Learned estimates of DFT results.

1. MgPd5Te [P4/mmm]: ML-r²SCAN reflectivity at 550 nm 64.3 %
2. Ba2YSnO6 [Fm-3m]: ML-r²SCAN reflectivity at 550 nm 5.9 %
3. BaIrGe2 [Cmcm]: ML-r²SCAN reflectivity at 550 nm 44.2 %
4. UGa17CoAg2Ir2 [Pmmn]: ML-r²SCAN reflectivity at 550 nm 60.2 %
5. Sn2CuSi [P4/mmm]: ML-r²SCAN reflectivity at 550 nm 76.8 %
6. NbCo2Rh [P4/mmm]: ML-r²SCAN reflectivity at 550 nm 66.8 %
7. ThPtGa [P-62m]: ML-r²SCAN reflectivity at 550 nm 56.0 %
8. ScIr3Al9 [R32]: ML-r²SCAN reflectivity at 550 nm 43.9 %
9. Mg3Ru2Cu [Cmmm]: ML-r²SCAN reflectivity at 550 nm 57.5 %
10. Mn2MgAl5B2 [P4/mbm]: ML-r²SCAN reflectivity at 550 nm 53.8 %
11. TiRu2Ge2 [I4/mmm]: ML-r²SCAN reflectivity at 550 nm 50.3 %
12. MoRh2Zn [P4/mmm]: ML-r²SCAN reflectivity at 550 nm 63.1 %
13. La2Ni2Ga [P4/mbm]: ML-r²SCAN reflectivity at 550 nm 58.5 %
14. VMnGa5 [P4/mbm]: ML-r²SCAN reflectivity at 550 nm 52.4 %
15. Y8BiTe4S3 [R-3m]: ML-r2SCAN+rVV10 reflectivity at 550 nm 32.7 %
16. Nb7Pd2 [Pc]: ML-r²SCAN reflectivity at 550 nm 64.7 %